Q: What does ML-r2SCAN+rVV10 give for tin-indium-tellurium glass (20 at.% Sn, 5 at.% In and 75 at.% Te) (remark: a learned potential made the glass)?
A: The mass density ρ_m is 5.94 g/cm^3.

Q: What does ML-HSE06 on a learned potential's paths give for O vacancy migration in calcium metaantimonate in Pnma, No. 62 (ion charge: -2, path: the easiest)?
A: The activation energy for migration is 1.00 eV.

Q: What does ML-r2SCAN with HSE06 band edges give for a vacancy on the N sublattice in silver hexacyanocobaltate in P-31m, No. 162 (in the growth regime where the defect forms most readily) (remark: further charges may be stable)?
A: The formation energy with the Fermi level at midgap is 2.64 eV.

Q: What does ML-r2SCAN+rVV10 give for Nb7Te7Au2Cl21O9F34 in P3m1, No. 156?
A: The modulus of rigidity (G) is 7.1 GPa.

Q: What does ML-r2SCAN+rVV10 give for tetragonal CuAl2(110)/B2 LiTl(111) (remark: this method failed a lab check)?
A: The work of interfacial separation is 1.53 J/m2.

Task: estimate the ML-r2SCAN+rVV10 result for Ga/Zn-doped SnO2 glass (17 cation % Ga and 7 cation % Zn) (remark: a learned potential made the glass).
Answer: modulus of elasticity in tension 128 GPa

Task: estimate the ML-DFT-r2SCAN result for C and Ag on each other's sites in Sc3AgC in I4/mcm (charge: 0).
Answer: antisite pair formation energy (nearby sites) 3.29 eV

Q: What does ML-r2SCAN+rVV10 with HSE06 band edges give for a tetragonal KAlF4(001)/cubic C(100) junction?
A: The hole barrier from KAlF4 into C is -1.44 eV.